Output of a DFT surrogate.

1. Pbca ZnAs (100)/R-3m Sb₂Te₃ (0001) interface: ML-r2SCAN+rVV10 with HSE06 band edges VBM of ZnAs relative to Sb₂Te₃ -0.04 eV
2. Ag₄Ni₂Ge₂SeS₇ in P1, #1: ML-r2SCAN and r2SCAN+rVV10 static dielectric constant ε0 11.2
3. C2/c Pd₅B₂ (100)/P6₃/mmc Ru (10-11) interface: ML-r2SCAN+rVV10 (remark: this method failed a lab check) ideal work of separation 4.18 J/m2
4. junction between In₀.₅₆₂₅Al₀.₀₆₂₅Ga₀.₃₇₅As and AlAsSb (Sb content 43.75%) grown on GaAs₀.₇₅Sb₀.₂₅(001): ML-HSE06 + spin-orbit coupling (remark: this method failed a lab check) CBM of AlAs₀.₅₆₂₅Sb₀.₄₃₇₅ relative to In₀.₅₆₂₅Al₀.₀₆₂₅Ga₀.₃₇₅As 0.68 eV
5. Cd3ZnTe4 in P-43m, Ca on Zn's site, in the growth that favours it most: ML-r2SCAN+rVV10 with HSE06 band edges (remark: further charges may be stable) defect formation energy E^f for a mid-gap Fermi level 0.86 eV
6. amorphous Fe77B12Ti11: ML-DFT (r2SCAN) (remark: a learned potential made the glass) mass density 7.08 g cm⁻³
7. In0.125Al0.125Ga0.75As/GaAs0.0625Sb0.9375 on InP(001): ML-HSE06 + spin-orbit coupling (remark: this method failed a lab check) VBM of In₀.₁₂₅Al₀.₁₂₅Ga₀.₇₅As relative to GaAs₀.₀₆₂₅Sb₀.₉₃₇₅ -0.73 eV
8. ScPt/BeTe (110): ML-DFT (r2SCAN) interfacial energy per unit area (γ_int) 0.13 J/m2
9. PtIn₂/Si (111): ML-DFT (r2SCAN) interfacial energy per unit area (γ_int) 0.64 J/m2
10. P6₃/mmc TaS₂ (0001)/Fm-3m CoSi₂ (110) interface: ML-r2SCAN+rVV10 (remark: this method failed a lab check) ideal work of separation 1.17 J/m2
11. Ca₂N/1L-PtS₂: ML-r2SCAN+rVV10 rigid work of separation 2.19 J/m2
12. La₀.₈₅Sc₀.₁₅O₁.₅ glass: ML-DFT (r2SCAN) (remark: a learned potential made the glass) static k value 26.0